- FPt2In (Fm-3m): ML-r2SCAN F_vib including zero-point energy at 1000 K -461 meV/atom
- TaW3Si8 (P4/mmm): ML-r2SCAN real relative permittivity (n² − k²) at 633 nm 19.3
- La3Nb3In5O8 (P4/nmm): ML-r2SCAN wavelength of the dip in R(λ) 524 nm
- K2Sr4Th2Ge5Se7 (P1): ML-r2SCAN atomic volume 30.1 Å³ per atom
- MgY3Ga2 (C2/m): ML-r2SCAN mean interband ε″ (800–2500 nm) 32.5
- CdNi2TeO6 (P2_1/c): ML-r2SCAN+U shifted to the HSE06 gap Abbe's number 26.4
- Er2Ni2In (Cmmm): ML-r2SCAN bulk modulus under hydrostatic loading 89 GPa
- NdZn4B4 (P4_2/nmc): ML-r2SCAN ε″ (interband, 5 eV) 8.29